Predictions of a model fitted to DFT for materials that may not exist

[ML-HSE] monoclinic Ba2SiTe2S2 (P2_1/m): sub-bandgap reflectance = 0.158
[ML-r2SCAN and HSE06] trigonal SrVIrO6 (strontium vanadium iridium oxide) (P312): sub-bandgap reflectance = 0.176
[ML-r²SCAN] ScGaS2 (R-3m): sub-bandgap reflectance = 0.258
[ML-r2SCAN and r2SCAN+rVV10] HfBe5ZnPIN4 (P-1): sub-bandgap reflectance = 0.176
[ML-HSE] monoclinic Sr4As2O (Cc): sub-bandgap reflectance = 0.193
[ML-HSE] triclinic Sr6MnY(CrO3)6 (P-1): sub-bandgap reflectance = 0.146
[ML-r2SCAN+U and HSE06] orthorhombic FeNi3O3 (iron nickel oxide) (Pnnm): sub-bandgap reflectance = 0.208
[ML-HSE] trigonal BaTaVO6 (barium tantalum vanadium oxide) (P312): sub-bandgap reflectance = 0.117
[ML-HSE] YNbO4 (I41/a): sub-bandgap reflectance = 0.117
[ML-HSE] BaNdF5 (P4/mmm): sub-bandgap reflectance = 0.0481
[ML-r2SCAN and r2SCAN+rVV10] tetragonal lithium tetrathioantimonate (Li3SbS4) (I-42m): sub-bandgap reflectance = 0.122
[ML-HSE] monoclinic Cs2KPO4 (P2_1/m): sub-bandgap reflectance = 0.0516
[ML-HSE] monoclinic CuCo2F9 (copper cobalt fluoride) (C2): sub-bandgap reflectance = 0.080
[ML-r2SCAN and r2SCAN+rVV10] HgO (P3221): sub-bandgap reflectance = 0.172
[ML-r2SCAN+U and HSE06] rhombohedral TiFe2(PO4)2 (R3m): sub-bandgap reflectance = 0.091
[ML-r2SCAN and r2SCAN+rVV10] CaBr2 (P-62m): sub-bandgap reflectance = 0.085
[ML-r²SCAN] cubic Tb2Pb2O7 (terbium lead oxide) (Fd-3m): sub-bandgap reflectance = 0.148
[ML-r²SCAN] RbZn4Sb3O12 (R3): sub-bandgap reflectance = 0.099
[ML-HSE] cubic Rb2Cd2Be3F12 (rubidium cadmium beryllium fluoride) (P2_13): sub-bandgap reflectance = 0.0297
[ML-HSE] orthorhombic Ba2LaScAl6O14 (Cmm2): sub-bandgap reflectance = 0.072
[ML-r2SCAN and r2SCAN+rVV10] monoclinic Y2GeTe4 (C2/m): sub-bandgap reflectance = 0.303
[ML-r²SCAN] Cs3K2Zr2Nb3Se10 (P63/mmc): sub-bandgap reflectance = 0.249
[ML-HSE] cubic perovskite caesium magnesium fluoride: sub-bandgap reflectance = 0.0405
[ML-r2SCAN+rVV10 and PBEsol+U] CrPSe3Te (C2/m): sub-bandgap reflectance = 0.294